Estimated by a model fitted to DFT

formula & symmetry & case & method & remark & result \\
\hline
3C-SiC & - & Cl_C substitution paired with Cl on the C site & ML-predicted HSE06 & shallow levels aren't counted & E_C − ε(+2/+1) 0.23 eV \\
hafnon, HfSiO4 & - & Fe replacing a Si atom next to a Mo_Si substitution & estimated HSE06 & shallow levels aren't counted & ε(0/-1) − E_V 4.11 eV \\
monoclinic ZrO2 & - & nearest-neighbor pair of N in place of one O atom and a C_Zr substitution & ML-HSE06 & - & binding energy for all-neutral constituents 1.25 eV \\
α-quartz SiO2 & P3221 & fluorine interstitial beside a Cu_Si substitution & surrogate HSE06 & - & energy released by the reaction Cu_Si(-1) + F_i(-1) → Cu_Si–F_i(-2) 0.31 eV \\
diamond cubic Si & Fd-3m & Sc on Si's site next to interstitial vanadium (V, which isn't a vacancy) & ML-estimated HSE & - & pairing energy (energy released on pairing) for Sc(Si)[0] + vanadium(i)[2+] ⇌ (Sc(Si)-vanadium(i))[2+] 1.17 eV \\
Hf0.5Zr0.5O2 in hafnia's polar orthorhombic form, with Hf and Zr in alternate (001) planes & - & nearest-neighbor pair of W substituting for Hf and substitutional Re on the Zr sublattice & ML-estimated HSE06 & - & binding energy (positive if they attract) (Re_Zr(+1) + W_Hf(+2) → Re_Zr–W_Hf(+3)) 0.02 eV \\
zinc-blende InP & F-43m & C interstitial adjacent to the Ni_i defect & surrogate HSE06 & - & binding energy for all-neutral constituents 0.77 eV \\
wurtzite GaN & - & nearest-neighbor pair of In on the Ga site and Cu on the Ga site & ML-estimated HSE06 & shallow levels aren't counted & position of the 0/-1 level above the VBM 0.71 eV \\
HfO2 & - & Br substituting O and migrating via a O vacancy carrying total charge +1, monoclinic & estimated r2SCAN & - & hopping barrier for long-range diffusion 2.95 eV \\
bixbyite In2O3 & - & 1NN complex of one Be atom in place of a host In atom with the K interstitial & ML-predicted HSE06 & shallow levels aren't counted & ε(+1/0) measured down from the conduction band edge 1.79 eV \\
θ-Al2O3 & C2/m & nearest-neighbour configuration of Na at a site normally held by Al and P substituting for Al & ML-HSE06 & - & binding energy (positive if they attract) (Na_Al(0) + P_Al(+2) → Na_Al–P_Al(+2)) 0.7 eV \\
anatase TiO2 & - & extra, interstitial F atom beside a Cu atom at an interstitial site & ML-HSE06 & - & binding energy in the neutral charge state 2.81 eV \\
cubic Y2O3 & - & interstitial O atom next to Zn at a site normally held by Y & ML-estimated HSE06 & - & binding energy of the complex formed via Zn_Y(0) + O_i(0) → Zn_Y–O_i(0) 0.9 eV \\
sphalerite (ZnS) & - & nearest-neighbour configuration of the I-on-S substitution and the Ni_Zn substitutional defect & ML-estimated HSE06 & - & complex binding energy, I_S(+1) + Ni_Zn(-1) → I_S–Ni_Zn(0) 0.88 eV \\
α-quartz GeO2 & - & Ag occupying one Ge site and a single Ge vacancy on neighbouring sites & estimated HSE06 & - & complex binding energy with E_F at the conduction band's bottom -3.75 eV \\
β-Ga2O3 & - & B-on-Ga substitution next to Be on the Ga sublattice & surrogate HSE06 & shallow levels aren't counted & 0/-1 ionization level above the VBM 1.37 eV \\